Q: What does ML-r2SCAN give for crystalline NiW on an amorphous ZrO2 substrate (remark: a learned potential made the glass; this method failed a lab check)?
A: The gate electrode EWF is 4.06 eV.

Task: estimate the ML-r2SCAN result for TlPd on an amorphous ZrO2 substrate (remark: a learned potential made the glass; this method failed a lab check).
Answer: gate electrode EWF 4.12 eV

Q: What does ML-r2SCAN give for Au3Nb on amorphous SiO2 (remark: a learned potential made the glass; this method failed a lab check)?
A: The gate electrode EWF is 4.55 eV.

Q: What does ML-r2SCAN give for crystalline Cr3Nb on an amorphous ZrO2 substrate, interfacial oxygen 2 nm⁻² (remark: a learned potential made the glass; this method failed a lab check)?
A: The gate electrode EWF is 3.83 eV.

Task: estimate the ML-r2SCAN result for crystalline W3Y on amorphous ZrO2 (remark: a learned potential made the glass; this method failed a lab check).
Answer: gate electrode EWF 3.60 eV

Task: estimate the ML-r2SCAN result for AlRh on an amorphous ZrO2 substrate (remark: a learned potential made the glass; this method failed a lab check).
Answer: gate electrode EWF 4.07 eV

Q: What does ML-r2SCAN give for ZnLa on an amorphous HfO2 substrate (remark: a learned potential made the glass; this method failed a lab check)?
A: The gate electrode EWF is 3.31 eV.

Task: estimate the ML-r2SCAN result for crystalline Nb3AgN4 on an amorphous ZrO2 substrate, interfacial oxygen 7 nm⁻² (remark: a learned potential made the glass; this method failed a lab check).
Answer: gate electrode EWF 5.15 eV